These notes report only estimates from a machine-learned model of what the named methods would give, not calculations or measurements. Some random noise has been added.

The segregation energy (dopant energy at the best interface site minus that inside the semiconductor) for the Mo3Ge (A15)/Ge(111) interface with one Ni atom in an interstitial position (remark: an idealized interface), according to estimated r2SCAN, is -1.76 eV.
We report the estimated r2SCAN segregation energy (final minus initial energy as the dopant leaves the semiconductor interior for the best interface site) for an extra Co atom between lattice sites at the interface of SiGe(001) with an overlayer of Ru (remark: an idealized interface) as -2.74 eV.
What does estimated HSE06 give for the defect-defect binding energy of O on a host lattice site as a nearest neighbour of substitutional Y on the Ge site in germanium (remark: all defects neutral)? about 3.7 eV.
The estimated HSE06 functional places the total binding energy (energy released on assembling the neutral cluster from isolated neutral defects) for a complex of one vacancy and one Mg and three Te on adjoining lattice sites in Si at 10.03 eV.
Next is a pair of adjacent defects in Si (Fd-3m) comprising one Ta atom in place of a host Si atom and interstitial B, where estimated HSE06 puts the pair dissociation energy (energy needed to split the neutral pair into isolated neutral defects) at 1.7 eV.
For the nearest-neighbour pair of interstitial Cr and substitutional Mg on the Be site in wurtzite BeO, the neutral-state binding energy at the estimated HSE06 level of theory is 1.13 eV.
According to estimated r2SCAN+rVV10, the relaxed work of adhesion for the interface between Co(0001) and MgWO4(010) (wolframite structure) containing H at an areal density of 5.8 nm^-2 (remark: this method failed a lab check: a work of adhesion's change between two substrates) equals about 0.6 J/m2.
[estimated r2SCAN] The interface segregation energy (referenced to the dopant inside the semiconductor, negative if the best interface site attracts it) for Te at a site normally held by Ge at an interface site in the W/Ge(110) stack (remark: an idealized interface) is -2.3 eV.
Within the estimated r2SCAN approximation, the solute segregation energy (energy with the dopant at its preferred interface site less that with it in the semiconductor) for a single Mo interstitial at the interface between Sc (hcp) and Si(001) (remark: an idealized interface) takes the value -2.2 eV.
According to estimated HSE06, the binding energy (neutral pair relative to its separate neutral parts, positive if bound) for the Zr-on-Ge substitution as a nearest neighbour of an extra Hf atom between lattice sites in SiGe, ordered as zinc blende (the real alloy is random) equals 1.8 eV.
The table lists the estimated HSE06 pair binding energy (neutral charge states, negative if unbound) for substitutional O on the Ge site adjacent to a substitutional O atom in Ge as about 1.36 eV.
Evaluating the solute segregation energy (energy with the dopant at its preferred interface site less that with it in the semiconductor) for one Li atom in an interstitial position at the buried interface of TiB-covered Si(001) (remark: an idealized interface) with estimated r2SCAN gives -0.08 eV.
For Sb on the Si sublattice directly beside the Pd_i defect in SiGe, ordered as zinc blende (the real alloy is random), the estimated HSE06 pairing energy (isolated neutral defects minus neutral pair, positive if bound) is about 0.4 eV.
Here the pair dissociation energy (energy needed to split the neutral pair into isolated neutral defects) for interstitial Nb in the first coordination shell of a single B interstitial in silicon is given by estimated HSE06 as about 1.8 eV.
The estimated HSE06 result for the binding energy (separated minus paired, all defects neutral) of an interstitial Ag atom in the first coordination shell of an interstitial O atom in Si is about 0.3 eV.
Result for an interface holding S at a dose of 9.4e14 cm^-2 between Ir(001) and Pd2Si(10-11) (Fe2P structure) (remark: not checked against measurements), estimated r2SCAN level, interfacial work of separation: 0.8 J/m².
